crystal & theory & GB segregation free energy [eV] \\
\hline
Ti impurity in Ir at T = 750 K & ML-r2SCAN & -0.2 \\
Sr impurity in Co at T = 550 K & ML-r2SCAN & -2.0 \\
H impurity in Cu at T = 750 K & ML-r2SCAN & -0.2 \\
Sc in Pt at 500 K & ML-r2SCAN & -0.2 \\